These calculated values have been blurred a little, so none is exact

Within approximate HSE06, the (F_i + H_i) complex in bixbyite indium(III) oxide (remark: F_i can rearrange into a lower defect) is found to have a binding energy (positive if they attract) (between neutral defects) of 2.62 eV.
The (H_i + N_i) complex in 4H-silicon carbide was studied in approximate HSE06 (remark: N_i can rearrange into a lower defect), where its binding energy (positive if they attract) (H_i(+1) + N_i(0) → H_i–N_i(+1)) equals 2.29 eV.
Within approximate HSE06, the (Cu_Zn + N_O) complex in zincite (zinc(II) oxide) is found to have a binding energy (positive if they attract) (Cu_Zn(0) + N_O(0) → Cu_Zn–N_O(0)) of 0.64 eV.
Within approximate HSE06, the (S_O + H_i) complex in monoclinic hafnia in P2_1/c, #14 (remark: S_O–H_i(+5) may not be converged; a level of S_O–H_i may be missing) is found to have a binding energy (positive if they attract) (S_O(+4) + H_i(+1) → S_O–H_i(+5)) of -0.24 eV.